These calculated values have been blurred a little, so none is exact

HfO2 [Pca21], Al on Hf's site next to Ti on Hf's site
functional: approximate hybrid DFT (HSE06)
remark: Al_Hf–Ti_Hf(-8) may not be converged; some electrons of Al_Hf–Ti_Hf(-8) may be the host's own
binding energy (positive if they attract) (Fermi level at the conduction band's bottom): 0.14 eV

carbon [#227], S-vacancy complex
functional: approximate hybrid DFT (HSE06)
binding energy (positive if they attract) (S_C(+1) + v_C(-1) → S_C–v_C(0)): 9.46 eV

monoclinic zirconia, interstitial H next to interstitial O
functional: approximate hybrid DFT (HSE06)
binding energy (positive if they attract) (H_i(-1) + O_i(-2) → H_i–O_i(-3)): -0.06 eV

low quartz (silica), interstitial O next to interstitial O
functional: approximate hybrid DFT (HSE06)
binding energy (positive if they attract) (O_i(-1) + O_i(0) → O_i–O_i(-1)): 1.97 eV

c-silicon, substitutional B impurity next to interstitial C
functional: approximate hybrid DFT (HSE06)
binding energy (positive if they attract) (Fermi level at the valence band's top): 2.17 eV

bixbyite indium oxide [#206], substitutional Ga on the In site next to interstitial F
functional: approximate hybrid DFT (HSE06)
remark: Ga_In–F_i can rearrange into a lower defect; F_i can rearrange into a lower defect
binding energy (positive if they attract) (Ga_In(0) + F_i(0) → Ga_In–F_i(0)): 0.74 eV

InGaZnO4 [P2/m], Al on Ga's site next to N on O's site, an ordered alloy
functional: approximate hybrid DFT (HSE06)
remark: Al_Ga–N_O(+5) may not be converged; N_O(+5) may not be converged
binding energy (positive if they attract) (Al_Ga(0) + N_O(+5) → Al_Ga–N_O(+5)): -0.23 eV

sapphire (alumina), substitutional C on the O site next to interstitial H
functional: approximate hybrid DFT (HSE06)
remark: C_O–H_i(+7) may not be converged; C_O(+6) may not be converged
binding energy (positive if they attract) (C_O(+6) + H_i(+1) → C_O–H_i(+7)): -2.13 eV

zinc blende SiGe [#216], substitutional Sn on the Ge site next to interstitial F, long-range-ordered alloy
functional: approximate hybrid DFT (HSE06)
remark: Sn_Ge(0) can rearrange into a lower defect; F_i(+1) can rearrange into a lower defect; F_i can rearrange into a lower defect
binding energy (positive if they attract) (Sn_Ge(0) + F_i(+1) → Sn_Ge–F_i(+1)): 0.06 eV

hexagonal gallium nitride, substitutional As on the N site next to the N vacancy
functional: approximate hybrid DFT (HSE06)
binding energy (positive if they attract) (As_N(0) + v_N(+1) → As_N–v_N(+1)): 0.54 eV

zinc-blende InP [F-43m], Be on In's site next to Cd on In's site
functional: approximate hybrid DFT (HSE06)
remark: the host may rearrange around Be_In–Cd_In(0)
binding energy (positive if they attract) (between neutral defects): 0.51 eV

wurtzite aluminum nitride, substitutional C on the N site next to substitutional Mg on the Al site
functional: approximate hybrid DFT (HSE06)
binding energy (positive if they attract) (C_N(-1) + Mg_Al(-1) → C_N–Mg_Al(-2)): -0.83 eV

HfZrO4 [Pc], La on Zr's site next to Ti on Hf's site, an ordered alloy
functional: approximate hybrid DFT (HSE06)
binding energy (positive if they attract) (between neutral defects): 0.43 eV

zircon-type hafnium silicate, substitutional N on the O site next to Si on the Hf site
functional: approximate hybrid DFT (HSE06)
binding energy (positive if they attract) (N_O(-1) + Si_Hf(0) → N_O–Si_Hf(-1)): 1.26 eV

rhombohedral perovskite lanthanum aluminate, oxygen divacancy
functional: approximate hybrid DFT (HSE06)
binding energy (positive if they attract) (v_O(0) + v_O(+1) → v_O–v_O(+1)): 0.18 eV

zinc-blende AlAs [F-43m], C on As's site next to a vacancy of Al
functional: approximate hybrid DFT (HSE06)
remark: C_As–v_Al can rearrange into a lower defect; v_Al can rearrange into a lower defect
binding energy (positive if they attract) (C_As(-1) + v_Al(-2) → C_As–v_Al(-3)): -0.73 eV

zinc blende gallium arsenide, As on the Ga site next to substitutional In on the Ga site
functional: approximate hybrid DFT (HSE06)
binding energy (positive if they attract) (As_Ga(+1) + In_Ga(0) → As_Ga–In_Ga(+1)): -0.29 eV

4H-SiC [P63mc], As on Si's site next to interstitial F
functional: approximate hybrid DFT (HSE06)
binding energy (positive if they attract) (between neutral defects): 3.42 eV

alpha-SnO [P4/nmm], Ga on Sn's site next to a vacancy of Sn
functional: approximate hybrid DFT (HSE06)
binding energy (positive if they attract) (between neutral defects): 1.28 eV

β-gallium oxide [#12], substitutional C on the O site next to substitutional Zn on the Ga site
functional: approximate hybrid DFT (HSE06)
binding energy (positive if they attract) (between neutral defects): 1.75 eV

zircon-type ZrSiO4, substitutional N on the O site next to substitutional Y on the Zr site
functional: approximate hybrid DFT (HSE06)
binding energy (positive if they attract) (N_O(+1) + Y_Zr(-1) → N_O–Y_Zr(0)): -0.24 eV

cubic yttrium oxide, substitutional F on the O site next to substitutional Si on the Y site
functional: approximate hybrid DFT (HSE06)
binding energy (positive if they attract) (between neutral defects): 1.31 eV

c-boron nitride, substitutional C on the N site next to the N vacancy
functional: approximate hybrid DFT (HSE06)
remark: C_N–v_N can rearrange into a lower defect; v_N can rearrange into a lower defect
binding energy (positive if they attract) (C_N(0) + v_N(+2) → C_N–v_N(+2)): 1.86 eV

hexagonal lanthanum oxide [#164], substitutional N on the O site next to substitutional Sr on the La site
functional: approximate hybrid DFT (HSE06)
remark: the host may rearrange around N_O–Sr_La(+4); N_O–Sr_La(+4) may not be converged; the host may rearrange around N_O(+5); N_O(+5) may not be converged
binding energy (positive if they attract) (N_O(+5) + Sr_La(-1) → N_O–Sr_La(+4)): 1.48 eV